Neural-network predictions for materials that may not exist (not first-principles results):

We ran ML-r²SCAN with HSE06 band edges on nitrogen at the oxygen position in monoclinic Cl1 Gd1 O3 Ti1 (C2/m) (at the chemical potential limit most favorable to the defect) (remark: further charges may be stable) and found that its formation energy with Fermi level in mid gap is 1.93 eV.
When Mg on In's site in InP (P63mc) is calculated with an ML model of the study of a defect (r²SCAN, against HSE06's band edges) (remark: further charges may be stable), the defect's formation energy in mid-gap, under the growth that favours it is 0.41 eV.
When tungsten at the niobium position in triclinic Cl2 Nb1 Se2 (P-1) is calculated with an ML model of the study of a defect (r²SCAN+rVV10, against HSE06's band edges) (remark: further charges may be stable), the defect's formation energy in mid-gap, under the growth that favours it is 1.08 eV.
When Sb on Sn's site in Zr3Sn2Se8 (C2/m) (in the growth that favours it most) is calculated with ML-r²SCAN+rVV10 with HSE06 band edges (remark: further charges may be stable), the formation energy with Fermi level in mid gap is 0.13 eV.
We ran ML-r²SCAN with HSE06 band edges on nickel at the gallium position in tetragonal Ga2 Ge1 Se1 (I-42d) (at the chemical potential limit most favorable to the defect) (remark: further charges may be stable) and found that its formation energy with Fermi level in mid gap is 2.18 eV.
When aluminum at the zinc position in tetragonal Ca2 N2 Zn1 (I4/mmm) (at the chemical potential limit most favorable to the defect) is calculated with ML-r²SCAN with HSE06 band edges (remark: further charges may be stable), the formation energy with Fermi level in mid gap is 1.36 eV.
We ran ML-r²SCAN+rVV10 with HSE06 band edges on gallium at the titanium position in rhombohedral S2 Ti1 (R-3m) (at the chemical potential limit most favorable to the defect) (remark: further charges may be stable) and found that its formation energy with Fermi level in mid gap is 1.15 eV.
When interstitial Sb in MgHg2S3 (Imm2) is calculated with an ML model of the study of a defect (r²SCAN+rVV10, against HSE06's band edges) (remark: further charges may be stable), the defect's formation energy in mid-gap, under the growth that favours it is 1.60 eV.
We ran ML-r²SCAN with HSE06 band edges on Li on Zn's site in ZnSc2O4 (Fd-3m) (in the growth that favours it most) (remark: further charges may be stable) and found that its formation energy with Fermi level in mid gap is 0.22 eV.
We ran ML-r²SCAN with HSE06 band edges on Ga on Hg's site in HgCd2BeO4 (Pmn21) (in the growth that favours it most) (remark: further charges may be stable) and found that its formation energy with Fermi level in mid gap is -0.87 eV.
When Bi vacancy in AlBi2Sb3 (Cc) (in the growth that favours it most) is calculated with ML-r²SCAN+rVV10 with HSE06 band edges (remark: further charges may be stable), the formation energy with Fermi level in mid gap is 1.27 eV.
We ran ML-r²SCAN with HSE06 band edges on boron at the phosphorus position in monoclinic Ba1 In2 P2 (Pc) (at the chemical potential limit most favorable to the defect) (remark: further charges may be stable) and found that its formation energy with Fermi level in mid gap is 2.91 eV.